Rough figures, taken from calculations and perturbed at random

At the approximate HSE06 level, F substituting for O paired with the F-on-O substitution at nearest-neighbour distance in zircon, ZrSiO4 shows a fixed-charge binding energy (q = +2) of -0.36 eV.